This document contains no calculations or measurements, only machine-learned estimates of what each named method would give. Some random noise has been added.

When one Pd atom in place of a host In atom immediately neighbouring F on the As sublattice in InGaAs2 (P-4m2) is treated with estimated HSE06, the neutral-pair binding energy (positive when the pair is more stable than its separate neutral parts) is 0.9 eV.
The short answer is that the estimated r2SCAN interfacial segregation energy (energy at the preferred interface site, taking the semiconductor interior as zero) for substitutional C at the plane of contact between amorphous Sn0.6Zn0.4O1.6 and Si(001) (remark: an idealized interface; a learned potential made the glass) is -0.99 eV.
If you need the pair binding energy for the 1NN complex of a single Ru atom replacing Si with the Ni interstitial in SiGe (remark: all defects neutral), estimated HSE06 gives 1.1 eV.
Note on the nearest-neighbour configuration of the Hf-on-Mo substitution and the Pt adatom in monolayer MoSe2: binding energy (separated minus paired, all defects neutral) with estimated HSE06 is 1.65 eV.
Applied to monolayer MoSe2 with the Bi-on-Se substitution sitting right next to substitutional In on the Mo site, estimated HSE06 gives the defect binding energy (pair and separate parts all uncharged, positive means bound) as 1.3 eV.
At the estimated r2SCAN level, the interface segregation energy for an extra Li atom between lattice sites at the interface of SiGe(110) with an overlayer of Mo3Si (A15) (remark: an idealized interface) is -0.5 eV.
As for the dopant-decorated vacancy BeSnV in silicon, the cluster binding energy (isolated neutral vacancy and dopants minus the neutral cluster) with estimated HSE06 comes out at about 3.2 eV.
The estimated HSE06 functional places the pair binding energy (energy of the isolated neutral defects minus that of the neutral pair) for one Hf atom in place of a host Si atom paired with Y at a site normally held by Si at nearest-neighbour distance in Si at about 2.29 eV.
For HfO2 (Pca21) with substitutional Ca on the Hf site sitting right next to H occupying one O site, the estimated HSE06 association energy (energy released on pairing, with all species neutral) is 2.0 eV.
Question: For wurtzite GaN with substitutional Cu on the Ga site sitting right next to one Mn atom in an interstitial position, what is the defect-pair binding energy (all species neutral, positive for attraction) in estimated HSE06? Answer: 4.4 eV.
The estimated HSE06 data give the binding energy (neutral pair relative to its separate neutral parts, positive if bound) for ZrSiO4 (I41/amd) containing substitutional Cr on the Si site and Mn at an interstitial site as nearest neighbours as 4.3 eV.
We report the estimated r2SCAN interface segregation energy for an interface between Co (hcp) and Si(001) containing Te at a site normally held by Si (remark: an idealized interface) as -1.4 eV.
In estimated HSE06, the trap binding energy (last interstitial only, all species neutral, positive if trapped) associated with an interstitial vanadium atom bound to a vacancy whose nearest neighbours include four Te in silicon is 0.46 eV.
Modelling a complex of the V_O defect and Sc at an interstitial site at nearest-neighbour separation in SiO2 (P3221) with estimated HSE06, one finds that the binding energy (energy released when two neutral defects form a neutral pair) is about 2.2 eV.
The work of separation after relaxation that estimated r2SCAN assigns to Ag(001)/Ta-ended ε-TaN-type TaN(0001) with F at a dose of 1.1e15 cm^-2 between film and substrate (remark: not checked against measurements) is 0.2 J/m2.
The estimated r2SCAN value of the film-substrate work of separation (including relaxation, with the impurity remaining on the surface where it is more stable) for the Pd(001)/RuO2(100) (rutile structure) junction incorporating H at a dose of 7.2e14 cm^-2 (remark: not checked against measurements) is 1.0 J/m².
Q: What is the estimated HSE06 pairwise binding energy for Al2O3 (C2/m) containing one Cl atom in place of a host O atom and Re substituting for Al as nearest neighbours (remark: all defects neutral)? A: about 0.6 eV.
Property: defect-defect binding energy; system: Fe at a site normally held by Mg with a vacant O site as its nearest neighbour in MgO (remark: all defects neutral); estimated HSE06 value: 1.5 eV.
